Machine-learning estimates, not calculations

Compound	Functional	Remark	Result
Al (110) (Fm-3m)/ZrRh₃ (110) (Pm-3m) stack	surrogate r²SCAN+rVV10	-	work of separation (WoS) 6 J/m2
TaRu (101) (P4/mmm)/CaS (100) (Fm-3m) stack	surrogate r²SCAN+rVV10	this method failed a lab check: work of separation	work of separation (WoS) 1.1 J/m2
P63/mmc Zr2InN(10-10) on P-3m1 TiTe2(0001)	surrogate r²SCAN+rVV10	-	work of separation (WoS) 1.1 J/m2
ScPt₃ (111) (Pm-3m)/TaB₂ (0001) (P6/mmm) stack	surrogate r²SCAN+rVV10	-	work of separation (WoS) 4.9 J/m2
Mo₃Ge (100) (Pm-3n)/HgPo (100) (Fm-3m) stack	surrogate r²SCAN+rVV10	-	work of separation (WoS) 2.6 J/m2
Ti₃AlN (111) (Pm-3m)/GeO₂ (10-10) (P3₁21) stack	surrogate r²SCAN+rVV10	this method failed a lab check: work of separation	work of separation (WoS) 4 J/m2
NbGa₃ (112) (I4/mmm)/KI (110) (Fm-3m) stack	surrogate r²SCAN+rVV10	this method failed a lab check: work of separation	work of separation (WoS) 0.4 J/m2
Ag(001) on Nb2O5(110) (B-type pentoxide structure)	surrogate r²SCAN+rVV10	this method failed a lab check: a work of adhesion's change between two substrates	interfacial cleavage energy 0.8 J/m2
RhSi (110) (P2₁3)/CoSn (0001) (P6/mmm) stack	surrogate r²SCAN+rVV10	-	work of separation (WoS) 3.6 J/m2
Ni₂In₃ (10-10) (P-3m1)/KF (100) (Fm-3m) stack	surrogate r²SCAN+rVV10	this method failed a lab check: work of separation	work of separation (WoS) 0.3 J/m2
Ni (001)/fluorite-structured NiSi₂ (111) interface	surrogate r²SCAN+rVV10	this method has passed no lab check, and failed one on pairs that react	interfacial cleavage energy 4.1 J/m2
NbC (100) (Fm-3m)/TmMg (110) (Pm-3m) stack	surrogate r²SCAN+rVV10	-	work of separation (WoS) 2.7 J/m2
Hf₅Ge₃ (0001) (P6₃/mcm)/MnSb (10-11) (P6₃/mmc) stack	surrogate r²SCAN+rVV10	-	work of separation (WoS) 2.8 J/m2
CoPt (001) (P4/mmm)/InTe (100) (Fm-3m) stack	surrogate r²SCAN+rVV10	-	work of separation (WoS) 2.4 J/m2
Bi₂O₃ (10-1) (P2₁/c)/Au₂O₃ (110) (Fdd2) stack	surrogate r²SCAN+rVV10	-	work of separation (WoS) 1.3 J/m2
Ta (110) (Im-3m)/NaYS₂ (10-14) (R-3m) stack	surrogate r²SCAN+rVV10	this method failed a lab check: work of separation	work of separation (WoS) 1.4 J/m2
MnPt (101) (P4/mmm)/Te₂O₅ (10-1) (P2₁) stack	surrogate r²SCAN+rVV10	this method failed a lab check: work of separation	work of separation (WoS) 2.3 J/m2
SiO₂ (100) (P4₁2₁2)/TiS₃ (10-1) (P2₁/m) stack	surrogate r²SCAN+rVV10	-	work of separation (WoS) 1.3 J/m2
ZrGe (010) (Pnma)/ScB₁₂ (110) (Fm-3m) stack	surrogate r²SCAN+rVV10	-	work of separation (WoS) 3.3 J/m2
MgPd (100) (Pm-3m)/CaPtO₃ (010) (Cmcm) stack	surrogate r²SCAN+rVV10	this method failed a lab check: work of separation	work of separation (WoS) 4.3 J/m2
Ta (110) (Im-3m)/La₂Pd₂O₅ (111) (P4₂/m) stack	surrogate r²SCAN+rVV10	this method failed a lab check: work of separation	work of separation (WoS) 4.1 J/m2
Si₃Ge (110) (P-4m2) [diamond structure (100)]/ScNiSb (110) (F-43m) stack	surrogate r²SCAN+rVV10	-	work of separation (WoS) 1.8 J/m2
BaS (100) (Fm-3m)/RuSi (100) (P2₁3) stack	surrogate r²SCAN+rVV10	-	work of separation (WoS) 1.6 J/m2
TiSe (10-10) (P6₃/mmc)/Pr₂O₂Te (101) (I4/mmm) stack	surrogate r²SCAN+rVV10	this method failed a lab check: work of separation	work of separation (WoS) 0.5 J/m2